Estimates for ideal, clean interfaces

ML-predicted r2SCAN+rVV10 run on TaMoN(001) with a NdGa2(10-11) overlayer finished: interface separation energy = 1.7 J/m²
ML-predicted r2SCAN+rVV10 run on AgScO2(11-20) with a PrCuS2(001) overlayer finished: interface separation energy = 0.8 J/m²
ML-predicted r2SCAN+rVV10 run on P63/mmc Mg(0001) on Fm-3m LiI(111) (remark: this method failed a lab check: work of separation) finished: interface separation energy = 0.2 J/m²
ML-predicted r2SCAN+rVV10 run on P4/mbm Nb3B2(111) on Fm-3m SrS(100) (remark: this method failed a lab check: work of separation) finished: interface separation energy = 1.6 J/m²
ML-predicted r2SCAN+rVV10 run on Cu2O(110) with a Cu2CdSiTe4(103) overlayer finished: interface separation energy = 1 J/m²
ML-predicted r2SCAN+rVV10 run on InF3(0001) with a PtSe2(0001) overlayer (remark: this method failed a lab check: work of separation) finished: interface separation energy = 0.2 J/m²
ML-predicted r2SCAN+rVV10 run on Na2HgO2(001) with an Y2Ge2O7(001) overlayer finished: interface separation energy = 0.9 J/m²
ML-predicted r2SCAN+rVV10 run on Nb(100) with a ZrB12(100) overlayer finished: interface separation energy = 5.2 J/m²
ML-predicted r2SCAN+rVV10 run on Ta5Si3(110) with an YMg(100) overlayer finished: interface separation energy = 2.9 J/m²
ML-predicted r2SCAN+rVV10 run on R-3m B13C2(0001) on P63/mmc Ta4AlC3(0001) finished: interface separation energy = 5.3 J/m²
ML-predicted r2SCAN+rVV10 run on hexagonal BN(0001) with a BaAgP(10-10) overlayer finished: interface separation energy = 0.3 J/m²
ML-predicted r2SCAN+rVV10 run on NiSb(0001) with a LaH2(111) overlayer finished: interface separation energy = 2.8 J/m²
ML-predicted r2SCAN+rVV10 run on AlN(11−20)–Ti(0001) interface (remark: this method failed its lab check) finished: work of interfacial separation per unit area = 3 J/m²
ML-predicted r2SCAN+rVV10 run on P6222 NbGe2(10-10) on Pmc21 ScAlN2(110) [wurtzite (10-10)] (remark: this method failed a lab check: work of separation) finished: interface separation energy = 2.6 J/m²
ML-predicted r2SCAN+rVV10 run on Lu(10-11) with a Ti(10-11) overlayer finished: interface separation energy = 3.1 J/m²
ML-predicted r2SCAN+rVV10 run on R3m InSe(0001) on R3c BaB2O4(11-20) finished: interface separation energy = 0.3 J/m²
ML-predicted r2SCAN+rVV10 run on K(110) with a TbMg(110) overlayer finished: interface separation energy = 0.6 J/m²
ML-predicted r2SCAN+rVV10 run on O-terminated PtCoO2(01−11)–Tl(0001) interface (remark: this method has passed no lab check, and failed one on pairs that react) finished: work of interfacial separation per unit area = 1.6 J/m²
ML-predicted r2SCAN+rVV10 run on CuGaSe2(110) with a Cu(110) overlayer (remark: this method failed a lab check: work of separation) finished: interface separation energy = 1.5 J/m²
ML-predicted r2SCAN+rVV10 run on SrBi2O4(100) with a RbSmSe2(10-14) overlayer finished: interface separation energy = 0.4 J/m²
ML-predicted r2SCAN+rVV10 run on SrS(100) with a ScAl3(110) overlayer (remark: this method failed a lab check: work of separation) finished: interface separation energy = 0.6 J/m²
ML-predicted r2SCAN+rVV10 run on Sb2Te(0001) with a Pd4Se(110) overlayer finished: interface separation energy = 2.1 J/m²
ML-predicted r2SCAN+rVV10 run on Ti3Al(0001) with a PtGe2(010) overlayer finished: interface separation energy = 3.2 J/m²
ML-predicted r2SCAN+rVV10 run on δ-NbN(100) with a Cu2GeTe3(010) overlayer finished: interface separation energy = 0.9 J/m²
ML-predicted r2SCAN+rVV10 run on Pm-3m SrTl(111) on Fm-3m NbN(100) finished: interface separation energy = 1.2 J/m²
ML-predicted r2SCAN+rVV10 run on I4/mmm Ba2ZrO4(001) on Fm-3m K2Te(111) finished: interface separation energy = 0.3 J/m²
ML-predicted r2SCAN+rVV10 run on Cu(100) with a TiTc(100) overlayer finished: interface separation energy = 3.5 J/m²
ML-predicted r2SCAN+rVV10 run on TbMg(111) with a Na(110) overlayer finished: interface separation energy = 0.9 J/m²
ML-predicted r2SCAN+rVV10 run on tetragonal GeO2(110) with a NbO(110) overlayer (remark: this method failed a lab check: work of separation) finished: interface separation energy = 1.9 J/m²
ML-predicted r2SCAN+rVV10 run on TiAl(101) on BaWO4(101) (scheelite structure) (remark: this method failed a lab check: a work of adhesion's change between two substrates) finished: work of interfacial separation per unit area = 0.7 J/m²
ML-predicted r2SCAN+rVV10 run on TlF(100) with a NaAlF4(010) overlayer finished: interface separation energy = 0.2 J/m²
ML-predicted r2SCAN+rVV10 run on Cs2HgO2(101) with a Ta2B(001) overlayer (remark: this method failed a lab check: work of separation) finished: interface separation energy = 0.6 J/m²